Sc₁₀Ag₂Sb₃Se₁₀ [No. 33] was studied in ML-DFT-r2SCAN, where its DOS at the Fermi level equals 0.298 per eV per atom. Within ML-DFT-r2SCAN, BaSnAg2Se2F2 [R3] (at 300 K) is found to have a lattice thermal conductivity of 0.64 W/(m K). C18H17ClBr2Ru [P-1] was studied in ML-r2SCAN + spin-orbit coupling, where its spin-splitting energy ΔE (CB) equals 0.0 meV. BiPO₄ [No. 63] was studied in ML-DFT-r2SCAN, where its predicted band gap in the presence of spin-orbit coupling equals 3.30 eV. Within ML-DFT-r2SCAN, Cs₄PbO₄ [No. 2] (at 300 K) is found to have a cutoff frequency for 50% of the phonon heat transport of 21.8 cm⁻¹. Within ML-r2SCAN+rVV10, Li₂BaSbH [No. 123] is found to have an electron effective mass in the ab plane of 0.31 mₑ. Within ML-r2SCAN+rVV10 shifted to the HSE06 gap, K4CsBr5 [I4] is found to have a maximum theoretical PV efficiency for a 0.5-micrometer-thick absorber (direct absorption only) of 0.0 %. Within ML-r2SCAN+rVV10, Zr3SiO8 [Fmm2] is found to have a ρ of 5.53 g cm⁻³.